Predictions of a model fitted to DFT for materials that may not exist (not calculations).

Calculations on Cu₃La₆Rb₅TeSe₁₂ (space group Cmcm, #63) (at T = 300 K) with ML-r2SCAN+rVV10 yield a κ_lat without phonon-isotope scattering of 1.2 W/mK. With ML-r²SCAN, we obtain for MgGe₄O₉ (space group C2/m, #12) a lattice contribution to the thermal conductivity at room temperature (directional average, single isotope per element, r2SCAN + BTE) of 14 W/mK. With ML-r2SCAN+U, we obtain for FeCoSr₃O₆ (space group C2/c, #15) (at T = 300 K) a κ_lat without phonon-isotope scattering of 4 W/mK. Calculations on Mg₄Si₄SnC₁₂ (space group P2₁2₁2₁, #19) (at T = 300 K) with ML-r²SCAN yield a κ_lat without phonon-isotope scattering of 12 W/mK. Calculations on Co₂BaSbO₆ (space group R3, #146) (at T = 300 K) with ML-r2SCAN+U yield a κ_lat without phonon-isotope scattering of 5 W/mK. Calculations on CrPS₄ (space group C2/m, #12) (at T = 300 K) with ML-r2SCAN+rVV10 yield a κ_lat without phonon-isotope scattering of 11 W/mK. With ML-r²SCAN, we obtain for ULa₄TeO₁₂ (space group P2₁2₁2₁, #19) (temperature: 300) a lattice contribution to the thermal conductivity at room temperature (directional average, single isotope per element, r2SCAN + BTE) of 2.1 W/mK. Calculations on stannite-type ZnCu₂GeTe₄ with ML-r²SCAN yield a lattice contribution to the thermal conductivity at room temperature (directional average, single isotope per element, r2SCAN + BTE) of 10 W/mK. With ML-r²SCAN, we obtain for Al3HgBO7 (space group Pmn21) a lattice contribution to the thermal conductivity at room temperature (directional average, single isotope per element, r2SCAN + BTE) of 5 W/mK. Calculations on YGaOSe2 (space group Pca21) (at 300 K) with ML-r²SCAN yield a κ_lat without phonon-isotope scattering of 5 W/mK. Calculations on AgYTeSe (space group R3̄m, #166) with ML-r²SCAN yield a lattice contribution to the thermal conductivity at room temperature (directional average, single isotope per element, r2SCAN + BTE) of 0.8 W/mK. With ML-r²SCAN, we obtain for SnCaSr₂Cl₂ (space group P1̄, #2) (temperature: 300) a lattice contribution to the thermal conductivity at room temperature (directional average, single isotope per element, r2SCAN + BTE) of 0.9 W/mK. Calculations on Zn₅CaS₆ (space group C2/m, #12) (at T = 300 K) with ML-r²SCAN yield a κ_lat without phonon-isotope scattering of 1.8 W/mK. Calculations on Na6Li18Mo3WO24 (space group C2) (at 300 K) with ML-r²SCAN yield a κ_lat without phonon-isotope scattering of 2.6 W/mK. Calculations on Mg₃BaSeS₃ (space group R3, #146) with ML-r2SCAN+rVV10 yield a lattice contribution to the thermal conductivity at room temperature (directional average, single isotope per element, r2SCAN + BTE) of 2.1 W/mK. With ML-r2SCAN+rVV10, we obtain for NaSSe₃ (space group P2₁/c, #14) a lattice contribution to the thermal conductivity at room temperature (directional average, single isotope per element, r2SCAN + BTE) of 0.4 W/mK.